Source of all values: a machine-learned model estimating the named method's output, not calculations or measurements. Some random noise has been added.

Within the surrogate r2SCAN approximation, the relaxed adhesion energy (work per area to split the interface, minimized over which surface keeps the impurity) for In2O3(0001) (corundum structure) coated with Cu(111), with H at 7.6 atoms per nm² at the boundary (remark: not checked against measurements) takes the value 0.6 J/m².
When C40-type TaSi2(11-21) coated with CuZn(110), with a sheet density of 6.9e14 Mg atoms per cm² at the boundary (remark: not checked against measurements) is treated with surrogate r2SCAN, the relaxed separation energy per unit area is 1.8 J/m².
The surrogate r2SCAN result for the relaxed adhesion energy (work per area to split the interface, minimized over which surface keeps the impurity) of the Sb(0001)/LaPO4(010) (monazite structure) boundary decorated with S at a coverage of 0.50 ML (remark: not checked against measurements) is 0.2 J/m2.
Q: What is the surrogate r2SCAN impurity-modified work of separation for W(110) on Hf-ended HfB2(0001) (aluminium diboride structure) with Cr at a dose of 3.5e14 cm^-2 where the two meet (remark: not checked against measurements)? A: 3.72 J/m2.
For Pt(001) bonded to rutile-type RuO2(110) with B at 0.23 monolayer coverage in between (remark: this method has passed no lab check, and failed one on pairs that react), the surrogate r2SCAN+rVV10 interfacial work of separation is 1.8 J/m2.
Based on surrogate r2SCAN+rVV10, the relaxed separation work for Os(0001)/C-ended tungsten carbide-type WC(0001) with 1/2 ML of Mn between film and substrate (remark: this method has passed no lab check, and failed one on pairs that react) is estimated at 3.5 J/m².
The short answer is that the surrogate r2SCAN interfacial work of separation (both surfaces relaxed, impurity retained by the one that binds it more strongly) for the Cr(110)/CrB-type YSi(111) interface after the addition of 4.8 atoms/nm² of Cl (remark: not checked against measurements) is 1.03 J/m2.
Here the interfacial work of separation (both surfaces relaxed, impurity retained by the one that binds it more strongly) for the Sb(0001)/RuB2(110) (ruthenium diboride structure) interface with C impurities at 5.3e14 cm⁻² (remark: not checked against measurements) is given by surrogate r2SCAN as 0.7 J/m2.
Modelling the interface between Mg(0001) and TiN(001) (rock salt structure) containing S at a coverage of 0.89 ML (remark: not checked against measurements) with surrogate r2SCAN, one finds that the work of separation (relaxed, with the impurity staying on whichever surface gives the lower energy) is about 0.39 J/m2.
Result for the TiN(001)/Si2N2O(110) (sinoite structure) boundary decorated with 1.0e15 atoms/cm² of S (remark: not checked against measurements), surrogate r2SCAN level, relaxed separation work (lower of the values for leaving the impurity on the film or on the substrate): about 0.6 J/m2.
System: the Al3Sc(111)/ZrC(001) (rock salt structure) interface after the addition of an amount of N equivalent to 0.80 ML (remark: this method has passed no lab check, and failed one on pairs that react); functional: surrogate r2SCAN+rVV10; relaxed interfacial work of separation: 1.0 J/m².
Property: relaxed interfacial work of separation; system: the AgMg(110)/rhombohedral MoB2-type MoB2(10-14) interface with O impurities at 8.6e14 cm⁻² (remark: not checked against measurements); surrogate r2SCAN value: 1.9 J/m2.
As for the Cr(110)/CrB-type NbB(111) junction incorporating an amount of Ti equivalent to 1/2 ML (remark: not checked against measurements), the relaxed film-substrate work of separation with surrogate r2SCAN comes out at 3.6 J/m².
With the surrogate r2SCAN functional, the work of adhesion (energy per area to part the interface into relaxed surfaces, leaving the impurity where the energy is lower) for a film of NiAl(110) on LiAlO2(100) (γ-LiAlO2 structure) with 10.1 atoms/nm² of Si at the interface (remark: not checked against measurements) works out to about 0.4 J/m².
Entry for W(110) on rock salt-type TaN(110) with 3.7 atoms of P per square nanometre where the two meet (remark: not checked against measurements): surrogate r2SCAN work of separation (relaxed separated slabs minus the joined interface, per unit area, with the impurity on its preferred side) = about 2.8 J/m².
For a layer of RuAl(110) on a substrate of HfO2(210) (polar orthorhombic hafnia structure) with 0.28 ML of N sandwiched between them (remark: not checked against measurements), surrogate r2SCAN gives the relaxed separation work (lower of the values for leaving the impurity on the film or on the substrate) as 1.2 J/m².
If surrogate r2SCAN+rVV10 is used for Li(110)/wurtzite-type ZnO(10-10) with 5.0 atoms of H per square nanometre between film and substrate (remark: this method failed a lab check: a work of adhesion's change between two substrates), the resulting work of separation is 1.73 J/m2.
